Estimates, from a fitted model

Columns: ML-estimated Debye θ [kelvins]; ML-estimated rigidity modulus [gigapascals]
Ca2.64Tm1.36Bi3 190, 26.3
Ag2Y 250, 33.5
Lu2Se3 220, 28.7
Fe4Mn2Si5 [Ibam] 630, 116
Ba0.95Sr0.05Cu2As2 240, 28.3
Cs2TeCrCl2O12 200, 9.8
SnSiS3 230, 14.9
Ca3Fe4P7 460, 67